formula  symmetry  functional  result
IrSi$_3$ (iridium trisilicide)  P2$_1$/m, monoclinic  ML-r2SCAN  elastic modulus 201 GPa
Cu$_2$Hg$_2$O$_5$  P2/c, monoclinic  ML-r2SCAN+rVV10 shifted to the HSE06 gap  absorption coefficient at 589 nm from direct transitions 1.9 per μm
AlNbO$_4$ (aluminum niobate)  Pnc2, orthorhombic  ML-r2SCAN  ionic dielectric constant 17.9
ordered BaCrAgSe$_{1.8}$S$_{1.2}$  C2, monoclinic  ML-HSE06  predicted direct gap E$_g$^dir 1.02 eV
ZrZnMnO4  Imma  ML-r2SCAN+U  vibrational contribution to the free energy at 200 K 47.2 meV per atom
ordered CuSb$_{0.5}$As$_2$P$_{0.5}$  I-4, tetragonal  ML-r2SCAN+rVV10  cell volume per atom 21.6 Å3/atom
La$_3$ZnAg$_4$Sn$_8$Mo$_2$  R3, rhombohedral  ML-r2SCAN  electrical resistivity times electron MFP 39.5 ×10⁻¹⁶ Ω m²
CaLa7Sc2Si2  Fm-3m  ML-r2SCAN  interband ε$_2$ at 1.5 eV 26.7
TaNiAs  P-62m, hexagonal  ML-r2SCAN  transport spin polarization P$_t$ 3 %
Pb5ZnF8  I-4  ML-r2SCAN shifted to the HSE06 gap  long-wavelength birefringence 0.032
Bi$_3$GaS$_6$  Cmc2$_1$, orthorhombic  ML-r2SCAN+rVV10  predicted lowest direct energy gap with spin–orbit effects 1.20 eV
Cs$_2$SO$_3$  P-3, trigonal  ML-r2SCAN  effective mass of holes in the c direction 3.2 m0